crystal	space group	system	functional	remark	result
SrGeSe	P-3m1	-	ML-rev-vdW-DF2	-	formation enthalpy -1.19 eV atom⁻¹
Ca5La2Mn2W2N12	P2/c	interstitial H	ML-HSE06	further charges may be stable	(0/1+) level relative to the valence band maximum 1.35 eV
orthorhombic barium zinc molybdenum nitride (Ba3Zn3Mo2N8)	P212121, No. 19	-	ML-r2SCAN	-	effective mass of holes 3.5 mₑ
film of orthorhombic Hf3AlN(001) on rhombohedral KHoS2(10-14)	-	-	ML-r2SCAN+rVV10 with HSE06 band edges	this method failed a lab check; 4f levels left out	n-type SBH 0.33 eV
Au(001)/Ti-terminated Ti2AlN(0001) (211 MAX structure)	-	-	ML-r2SCAN+rVV10	this method failed a lab check	work of separation 4.58 J m-2
tetragonal Sn(100) on ZrSi2-type HfGe2(010)	-	-	ML-r2SCAN+rVV10	this method failed a lab check	work of separation 1.81 J m-2
TaYSiAlOx glass (Ta:Y:Si:Al = 38:31:27:4)	-	-	an ML model of a learned potential	-	dens. 5.39 g/cm3
tetragonal Er1 La1 Na3 O3 S3 Tl3	P-421m, No. 113	-	ML-r2SCAN and r2SCAN+rVV10	-	ε_inf 6.19
InTa/amorphous HfSiO4 interface	-	-	ML-r2SCAN	a learned potential made the glass	unrelaxed work of adhesion 0.32 J m-2
rhombohedral cesium rubidium zinc phosphide (Cs2Rb2ZnP2)	R-3m, No. 166	-	ML-r2SCAN+rVV10	-	electron effective mass 0.32 mₑ
film of rhombohedral Ni3C(01-12) on olivine-type BeAl2O4(100)	-	-	ML-r2SCAN+rVV10 with HSE06 band edges	this method failed a lab check	n-type SBH 4.93 eV
olivine-type BeAl2O4(100) on CaFe2O4-type SrY2O4(101), lattice match 2	-	-	ML-r2SCAN+rVV10	this method failed a lab check	work of separation 2.20 J m-2
monoclinic bismuth platinum oxide (Bi2Pt2O7)	P21/m, No. 11	C-for-O substitution	ML-r2SCAN with HSE06 band edges	further charges may be stable	(0/1+) level relative to the valence band maximum 0.70 eV
rhombohedral B1 O3 Rh1	R-3c, No. 167	neutral vacancy on the O sublattice, O-rich growth conditions	ML-HSE06	-	ΔEf 4.76 eV
triclinic C6H14MgN8O14	P-1, No. 2	-	ML-HSE06	-	ε_inf 2.62
P63mc ZnS(10-10) [4H polytype] on P-3m1 La2O3(0001)	-	-	ML-r2SCAN+rVV10 with HSE06 band edges	-	valence-band offset (ZnS minus La2O3) 0.80 eV